Estimated by a model fitted to DFT

ordered Hf0.5Zr0.5O2 [Pc], vacancy-W pair (VHf–WHf), ordered alloy phase by surrogate hybrid DFT (HSE06) => E_b (W(Hf)⁺ + Vac(Hf)⁴⁻ → (W(Hf)-Vac(Hf))³⁻, energy cost of separating the pair) 1.03 eV
HfO2 (hafnium dioxide) [Pca21], K-Zr pair (K(i)–Zr(Hf)) by ML-hybrid DFT (HSE06) => E_b (neutral defects, energy cost of separating the pair) 0.5 eV
h-BN [P63/mmc], Sc on B's site next to a vacancy of B by ML-hybrid DFT (HSE06) (remark: shallow levels aren't counted) => (3-/2-) thermodynamic transition level below the conduction band edge 0.65 eV
theta-aluminium oxide, Ni-La pair (Ni(i)–La(Al)) by ML-predicted hybrid DFT (HSE06) => E_b (Fermi energy at the conduction band edge, energy cost of separating the pair) 0.35 eV
rhombohedral perovskite lanthanum aluminum oxide, Se-Cd pair (SeO–CdAl) by surrogate hybrid DFT (HSE06) => E_b (Fermi energy at mid-gap, energy cost of separating the pair) 0.21 eV
C [Fd-3m], W on C's site next to interstitial Na by ML-estimated hybrid DFT (HSE06) => E_b (W(C)⁰ + Na(i)⁺ → (W(C)-Na(i))⁺, energy cost of separating the pair) 1.05 eV
diamond-cubic Ge [Fd-3m], In on Ge's site next to interstitial C by estimated hybrid DFT (HSE06) => E_b (neutral defects, energy cost of separating the pair) 0.93 eV
wurtzite GaN [P63mc], As on N's site next to Se on N's site by ML-estimated hybrid DFT (HSE06) (remark: shallow levels aren't counted) => (+/2+) thermodynamic transition level above the valence band edge 0.29 eV